- silicon lanthanum oxide glass (La/(Si+La) = 0.42): an ML model of a learned potential density 4.16 g/cm^3
- Zn3Ba on an amorphous hafnium oxide substrate, interfacial oxygen 7 nm⁻²: ML-r2SCAN meta-GGA (remark: a learned potential made the glass) work per unit area to separate the interface without relaxation 2.76 J/m²
- Ca4MgTe5 (space group Immm, no. 71), (105) surface, from the bulk band edges: ML-r2SCAN meta-GGA E_vac − E_VBM 4.77 eV
- CoFe (space group R-3m), (02-21) surface: ML-r2SCAN meta-GGA electron work function 4.32 eV